Estimated by a model fitted to DFT

Q: What does ML-estimated r2SCAN+rVV10 give for an orthorhombic Ag3AsS4 (010)/orthorhombic La3TaO7 (110) stack?
A: The work of separation is 0.8 J/m^2.